Estimates, from a fitted model

# ML-estimated Debye temperature [K]; ML-estimated bulk modulus [GPa]
Hf<sub>4</sub>Rh<sub>2</sub>O = 181 186
ScZn<sub>2</sub>CuS<sub>4</sub> = 317 73
BaS<sub>1.06</sub>Se<sub>0.94</sub> = 195 40.1